The numbers that follow are not calculations or measurements: all are machine-learned estimates of what the specified method would give. Some random noise has been added.

For a system consisting of the Ru(0001)/Hf-ended aluminium diboride-type HfB2(0001) interface after the addition of 3/4 ML of N (remark: not checked against measurements), the ML-predicted r2SCAN work of adhesion (energy per area to part the interface into relaxed surfaces, leaving the impurity where the energy is lower) is about 1.72 J/m².
According to ML-predicted r2SCAN, the segregation energy (minimum dopant energy over interface sites minus its energy within the semiconductor) for Se substituting for Si at the interface that Si(111) forms with Sb (arsenic type) (remark: an idealized interface) equals -1.6 eV.
ML-predicted r2SCAN+rVV10 interfacial work of separation (both surfaces relaxed, impurity retained by the one that binds it more strongly) for W(110) bonded to Ta-ended tungsten carbide-type TaN(0001) with a sheet density of 1.3e15 F atoms per cm² in between (remark: this method has passed no lab check, and failed one on pairs that react): about 0.7 J/m2.
If you need the work of separation (relaxed separated slabs minus the joined interface, per unit area, with the impurity on its preferred side) for the Pd(001)/CdF2(111) (fluorite structure) interface with C impurities at 8.8e14 cm⁻² (remark: not checked against measurements), ML-predicted r2SCAN gives 0.5 J/m².
